Estimates for ideal, clean interfaces

fcc Ag(111) with a hexagonal Hf₂S(10-12) overlayer
functional: ML-r²SCAN+rVV10
work of separation: 2.6 J/m²